Estimates from a network trained on simulations for possibly hypothetical materials (not first-principles results)

C4H9O3ReS (space group P212121) was studied in ML-HSE06, where its estimated band gap equals 3.70 eV.

WMg15Ge16O48 (space group Cm) was studied in ML-r2SCAN, where its energy of formation equals -2.20 eV/atom.

Within ML-r2SCAN, a (11-20)-oriented surface of ordered Ti0.5Hf0.5Si2 (space group P6422) is found to have a surface energy of 1.80 J/m2.

Within ML-r2SCAN, a neutral S vacancy in La3LuBeS7 (space group P63) (S-rich) is found to have a defect formation energy of 4.16 eV.

A (101)-oriented surface of InFrTe (space group Pnma) was studied in ML-r2SCAN, where its ionization energy equals 3.11 eV.

Within ML-r2SCAN+rVV10, a film of cubic Nb (110) on tetragonal CuAlS2 (110) (remark: this method failed a lab check) is found to have a work of separation of 2.30 J/m².

ZnMgCa2N (space group P4/mmm) was studied in ML-PBEsol, where its shear modulus equals 38.9 GPa.

V2MgB6 (space group P63/mmc) was studied in ML-PBEsol, where its estimated band gap equals 0.00 eV.